All results below come from a machine-learned surrogate that estimates what the named method would give; none is a calculation or measurement. Some random noise has been added.

For the binding energy for neutral pair from neutral constituents (energy released on pairing) for a complex of chromium incorporated on the aluminum sublattice and tungsten incorporated on the aluminum sublattice (Cr_Al–W_Al) in AlN, the estimated HSE06 value is 0.83 eV.
Next is the O_N–Niᵢ pair in h-boron nitride (#194), where estimated HSE06 puts the binding energy (neutral defects, positive means attraction) at about 1.7 eV.
Within the estimated HSE06 approximation, the complex binding energy for neutral pair from neutral constituents (energy cost of separating the pair) for Bi on O's site next to interstitial Ti in cubic Sc2O3 (Ia-3) takes the value 3.1 eV.
Estimated HSE06 | the complex formed by an interstitial scandium atom and an indium substitutional on gallium in cubic GaAs | binding energy for neutral pair from neutral constituents (energy cost of separating the pair) | 0.4 eV
For a pair made of a Br substitutional and an interstitial Ti atom in C (Fd-3m), the pair binding energy (neutral defects, isolated defects minus complex) expected from estimated HSE06 is 2.3 eV.
The association energy for neutral pair from neutral constituents (positive if bound) for a lithium substitutional on zirconium next to cobalt in an interstitial position in monoclinic ordered Hf0.5Zr0.5O2 (Pc, an ordered alloy), according to estimated HSE06, is 6.2 eV.
The entry for the F_{Se}-Fe_{i} associate in 2H-tungsten(IV) selenide records the estimated HSE06 E_bind (positive = bound) for neutral defects as 0.88 eV.
The estimated HSE06 data give the Eb (> 0 is attractive) for neutral defects for the Te_O–Sb_Sn center in tetragonal SnO as 0.1 eV.
Q: What is the estimated HSE06 pair binding energy (positive = bound) for neutral pair from neutral constituents for a Ta_i-Cd_Ge pair in tetragonal germanium(IV) oxide? A: 5.45 eV.
For a system consisting of the Au$_{\mathrm{Si}}$-Fe$_{\mathrm{i}}$ complex in hafnium orthosilicate (HfSiO$_{4}$) (I4$_{1}$/amd), the estimated HSE06 E$_{bind}$ for neutral defects (> 0 is attractive) is 6.2 eV.
Using estimated HSE06, we find that the neutral-pair binding energy (positive when the pair is more stable than its separate neutral parts) for a single aluminum adatom paired with a single chlorine adatom at nearest-neighbour distance in monolayer MoTe$_{2}$ is 2.7 eV.
